Provenance: each value below was estimated by a machine-learned model emulating the named method, and none was calculated or measured. Some random noise has been added.

Estimated r2SCAN best-site segregation energy (interface minus semiconductor interior) for an interstitial aluminum atom at the boundary between silicon(001) and a film of Ta2Ni (remark: an idealized interface): -1.62 eV.
Our estimated r2SCAN estimate of the energy of segregation (dopant at the optimal interface site minus dopant in the semiconductor) for tantalum at an interstitial site in the interfacial region of a-Dy2O3/SiGe(001) (remark: an idealized interface; a learned potential made the glass) is -7.1 eV.
We report the estimated HSE06 complex binding energy for neutral pair from neutral constituents (> 0 is attractive) for a pair made of carbon at the phosphorus position and manganese at the gallium position in zinc-blende gallium phosphide (F-43m, no. 216) as 0.7 eV.
The estimated HSE06 value of the binding energy of the complex (neutral defects, positive means attraction) for the Sb–Co complex (Sb_Ge–Co_i) in zinc-blende SiGe (compositionally ordered alloy) is -0.1 eV.
Here the binding energy (isolated defects minus complex) for neutral defects for a substitutional Be impurity at the Si site complexed with a substitutional Ca impurity at the Si site (BeSi–CaSi) in 4H-carborundum is given by estimated HSE06 as about 0.25 eV.
As for platinum(001) in contact with tungsten trioxide (001) (monoclinic tungsten trioxide type) across an interface containing 9.2 atoms of sulfur per square nanometre (remark: this method failed a lab check: a work of adhesion's change between two substrates), the film-substrate work of separation (including relaxation, with the impurity remaining on the surface where it is more stable) with estimated r²SCAN+rVV10 comes out at about 0.2 J/m2.
According to estimated HSE06, the complex binding energy (> 0 is attractive) for neutral pair from neutral constituents for a Re–C defect pair (Re_Ge–C_i) in Ge equals 2.8 eV.
In the case of rhodium(111) on lithium fluoride (001) (rock salt type) with 1.2e15 atoms/cm² of titanium where the two meet (remark: not checked against measurements), the relaxed work of separation (impurity left on the energetically preferred surface) from estimated r2SCAN is 0.9 J/m2.
The estimated HSE06 result for the binding energy (positive if they attract) (between neutral defects) of Ti on In's site next to interstitial Mn in bixbyite In2O3 (Ia-3) is 0.3 eV.
Going by estimated r²SCAN+rVV10, the relaxed work of adhesion for the lead(001)/B-terminated niobium diboride (0001) (aluminium diboride type) stack with 1.4e15 chlorine atoms per square centimetre between the layers (remark: this method has passed no lab check, and failed one on pairs that react) should be about 0.51 J/m2.
Question: For a vacancy of O next to interstitial Zr in cubic Y2O3 (Ia-3), what is the binding energy (positive if they attract) (between neutral defects) in estimated HSE06? Answer: about 1.2 eV.
In this work, the segregation energy (energy change on moving the dopant from inside the semiconductor to its most stable interface site) for a substitutional tellurium atom at the interface that silicon(111) forms with Mo3Ge (remark: an idealized interface) at the estimated r2SCAN level is -1.58 eV.
For the binding energy (cost of moving the two defects far apart, all species neutral) for scandium on the Mo sublattice paired with an adsorbed chromium atom at nearest-neighbour distance in molybdenum disulfide monolayer, the estimated HSE06 value is 2.10 eV.
For a dopant-vacancy complex of composition BIn2V in silicon-I (remark: all defects neutral), the overall binding energy at the estimated HSE06 level of theory is 3.9 eV.
Turning to interstitial B next to interstitial Na in diamond-cubic Ge (Fd-3m), the estimated HSE06 pair binding energy (energy released on pairing) for neutral pair from neutral constituents amounts to 1.2 eV.
If estimated r2SCAN is used for substitutional carbon on the Si site where chromium meets SiGe(001) (remark: an idealized interface), the resulting solute segregation energy (energy with the dopant at its preferred interface site less that with it in the semiconductor) is about -1.5 eV.
